Surrogate-model predictions

tetragonal KGa₃ (112) covered by cubic CoSi (100) / ML-predicted r²SCAN+rVV10 (remark: this method failed a lab check: work of separation) / work of separation 2 J/m²
cubic Mo₃Si (110) covered by monoclinic TaAs₂ (201̄) / ML-predicted r²SCAN+rVV10 / work of separation 3.5 J/m²
SnSe (010) [Cmcm] covered by cubic Pd₃Sn (100) / ML-predicted r²SCAN+rVV10 (remark: this method failed a lab check: work of separation) / work of separation 1.8 J/m²
Im-3m Nb(100) on P21/m Nb2Se3(10-1) / ML-predicted r²SCAN+rVV10 / work of separation 2.5 J/m²
wurtzite-derived Mg₂PN₃ (100) covered by hexagonal Nb₄AlC₃ (0001) / ML-predicted r²SCAN+rVV10 (remark: this method failed a lab check: work of separation) / work of separation 1.6 J/m²
tetragonal Ba₄As₂O (001) covered by ferroelectric orthorhombic ZrO₂ (100) / ML-predicted r²SCAN+rVV10 / work of separation 1.1 J/m²
cubic LaRu₂ (110) covered by tetragonal Hf₃Si₂ (100) / ML-predicted r²SCAN+rVV10 / work of separation 4.3 J/m²
Cmcm Pd3S(111) on P42/mnm IrO2(101) / ML-predicted r²SCAN+rVV10 / work of separation 2.1 J/m²